* amorphous Fe0.46Ta0.15B0.39: ML-r2SCAN (remark: a learned potential made the glass; the modulus is about 15% above a fully relaxed glass's) Young's modulus 224 GPa
* amorphous Al0.71Si0.1O0.06H0.13 (2.420 g/cc): ML-r²SCAN+rVV10 (remark: a learned potential made the glass) Young's modulus 109 GPa
* amorphous Sn34Co29Mg24Si13 oxide: ML-r²SCAN+rVV10 (remark: a learned potential made the glass) Young's modulus 112 GPa
* amorphous Ge0.47Nb0.43Si0.1O2.215: ML-r²SCAN+rVV10 (remark: a learned potential made the glass) Young's modulus 54 GPa
* amorphous W75Si12La7Zr6 oxide: ML-r²SCAN+rVV10 (remark: a learned potential made the glass) Young's modulus 39.9 GPa
* amorphous Y52Si22B14Al12 oxynitride with 22% N: ML-r²SCAN+rVV10 (remark: a learned potential made the glass) Young's modulus 108 GPa
* amorphous AlHfOxNy (Al:Hf = 56:44, O:N = 49:51): ML-r²SCAN+rVV10 (remark: a learned potential made the glass) Young's modulus 173 GPa
* amorphous Si88Al12 oxynitride with 49% N: ML-r²SCAN+rVV10 (remark: a learned potential made the glass) Young's modulus 166 GPa